Nb2ReAg3O10 (Imm2) | ML-r²SCAN | hole mass: 3.8 m_e
La3HgO6 (P2/m), (010) surface, from the bulk band edges | ML-r²SCAN | ionization potential: 5.16 eV
Na3CaSi8 (P-3m1), (01-13) surface | ML-r²SCAN | surface energy: 0.67 J/m²
Cu2CdGeTe4 (I-42m) | ML-HSE06+D3 | predicted band gap: 0.73 eV